crystal; theory; remark; electron barrier [eV]
Ni3Si on InGaP2(001); ML-r2SCAN with HSE06 band edges; this method failed a lab check; 0.86
BaSi/Ge (110); ML-r2SCAN with HSE06 band edges; this method failed a lab check; 0.66
YGa2 on N-terminated diamond(001); ML-r2SCAN with HSE06 band edges; this method failed a lab check; 3.42
V₃Si/H-terminated diamond (001); ML-r2SCAN with HSE06 band edges; this method failed a lab check; 4.87
AuSn on diamond(001); ML-r2SCAN with HSE06 band edges; this method failed a lab check; 4.53
VPd₂/Ga₂AsP (001); ML-r2SCAN with HSE06 band edges; this method failed a lab check; 1.10
PdSn₃/AlSb (110); ML-r2SCAN with HSE06 band edges; this method failed a lab check; 1.02
Mo₂S₃/6H-SiC (0001); ML-r2SCAN with HSE06 band edges; this method failed a lab check; 0.37
CuS2 on CdS(10-10); ML-r2SCAN with HSE06 band edges; this method failed a lab check; 0.64
Ni2In on BeTe(001); ML-r2SCAN with HSE06 band edges; this method failed a lab check; 1.83
Ti3Pd5 on GaN(0001); ML-r2SCAN with HSE06 band edges; this method failed a lab check; 0.56
ZrNi2Ga on AlGaN2(10-10); ML-r2SCAN with HSE06 band edges; this method failed a lab check; 1.76
TaC on GaN(000-1); ML-r2SCAN with HSE06 band edges; this method failed a lab check; 0.84
V₃Pd/AlN (10-10); ML-r2SCAN with HSE06 band edges; this method failed a lab check; 2.57
FeGe on InAlP2(001); ML-r2SCAN with HSE06 band edges; this method failed a lab check; 1.06
V₃Ir/GaAs (001); ML-r2SCAN with HSE06 band edges; this method failed a lab check; 0.69
IrTe₂/Si (110); ML-r2SCAN with HSE06 band edges; this method failed a lab check; 0.60
Ca₂N/Ge (110); ML-r2SCAN with HSE06 band edges; this method failed a lab check; 0.64
ScAg/BP (001); ML-r2SCAN with HSE06 band edges; this method failed a lab check; 0.72
Nb5Te4 on α-Ga2O3(0001); ML-r2SCAN with HSE06 band edges; this method failed a lab check; 0.99
PdSb2 on c-BN(001); ML-r2SCAN with HSE06 band edges; this method failed a lab check; 3.15
Hf5Sn3 on ZnO(000-1); ML-r2SCAN with HSE06 band edges; this method failed a lab check; 0.11
Pt₅Ga₃/AlN (000-1); ML-r2SCAN with HSE06 band edges; this method failed a lab check; 2.98
Ho/c-BN (110); ML-r2SCAN with HSE06 band edges; "this method failed a lab check; 4f levels left out"; 3.04